{"formula": "R-3m Sr3P2O8(0001) on P43212 SiO2(100)", "xc": "ML-r²SCAN+rVV10 with HSE06 band edges", "valence offset (film less substrate) [eV]": 0.72}